Machine-learning estimates, not calculations

According to ML-predicted HSE06, the As_Hf–Sc_Hf pair in ferroelectric orthorhombic hafnium oxide has an E_bind ((As_Hf–Sc_Hf)⁻⁴ formed from As_Hf⁻³ + Sc_Hf⁻¹, energy released on pairing) of -0.21 eV.